Wherever a method is named below, the value is a machine-learned estimate of what it would give, not a calculation or measurement. Some random noise has been added.

Within the ML-predicted HSE06 approximation, the pairwise binding energy for a substitutional H atom and a single Sn atom replacing Ge on neighbouring sites in germanium (remark: all defects neutral) takes the value 0.7 eV.
We consider a single Li interstitial held at a vacancy whose nearest neighbours include four Al in Ge, for which the ML-predicted HSE06 attachment energy (one extra neutral interstitial joining a neutral cluster, positive if bound) is 1.15 eV.
The table lists the ML-predicted HSE06 complex binding energy (sum of the two neutral formation energies minus that of the neutral pair) for a single Au atom replacing Si and an extra vanadium atom between lattice sites side by side in SiGe as 1.93 eV.
Applied to a defect pair in silicon with substitutional vanadium next to one Nb atom in an interstitial position (remark: all defects neutral), ML-predicted HSE06 gives the defect-defect binding energy as about 2.14 eV.
In the case of a defect pair in SiGe, ordered as zinc blende (the real alloy is random) with O on the Ge sublattice next to Fe substituting for Si, the pair binding energy (energy of the isolated neutral defects minus that of the neutral pair) from ML-predicted HSE06 is 1.60 eV.
The pair stabilization energy (energy saved by combining two neutral defects into a neutral complex) obtained with ML-predicted HSE06 for the Ta_i defect and interstitial C side by side in SiGe is about 1.65 eV.
For the complex formed when Ni at an interstitial site joins a vacant site bordered by two B in substitutional positions in Ge (Fd-3m) (remark: all defects neutral), ML-predicted HSE06 gives the interstitial trapping energy as 2.8 eV.
The pair stabilization energy (energy saved by combining two neutral defects into a neutral complex) that ML-predicted HSE06 assigns to a defect pair in Ge (Fd-3m) with the Li interstitial next to the Se_Ge substitutional defect is 0.42 eV.
Property: pairing energy (isolated neutral defects minus neutral pair, positive if bound); system: a single Pt atom replacing Ge immediately neighbouring Te substituting for Ge in germanium; ML-predicted HSE06 value: 2.15 eV.
ML-predicted HSE06 predicts the total association energy (energy released when the vacancy and all dopants come together, all species neutral) for a cluster of two Zn and two P substituted next to a vacancy in germanium to be 4.99 eV.
For a vacancy with one B and three Ga on neighbouring lattice sites in silicon, the overall cluster binding energy (all species neutral, positive when more stable than the fully separated parts) expected from ML-predicted HSE06 is about 4.43 eV.
As for a vacancy decorated with three Bi on adjacent substitutional sites in Ge (Fd-3m) after capturing an interstitial Cu atom (remark: all defects neutral), the interstitial-to-cluster binding energy with ML-predicted HSE06 comes out at 1.4 eV.
Note on the Sr_Ge substitutional defect adjacent to the In-on-Si substitution in SiGe: neutral binding energy (referenced to the two isolated neutral defects, positive if pairing is favoured) with ML-predicted HSE06 is 0.5 eV.
For the pairing energy (isolated neutral defects minus neutral pair, positive if bound) for W at a site normally held by Ge with the Ba-on-Ge substitution as its nearest neighbour in SiGe (F-43m), the ML-predicted HSE06 value is 1.02 eV.
Entry for vanadium on the Si sublattice and a single Fe atom replacing Si on neighbouring sites in SiGe: ML-predicted HSE06 pairing energy (isolated neutral defects minus neutral pair, positive if bound) = 1.3 eV.
ML-predicted HSE06 puts the association energy (energy released on pairing, with all species neutral) for Cr on the Si sublattice and Cu on the Si sublattice on neighbouring sites in SiGe (F-43m) at about 0.48 eV.
With ML-predicted HSE06, the total binding energy for a cluster of two B and two Zn substituted next to a vacancy in germanium (remark: all defects neutral) is 1.8 eV.
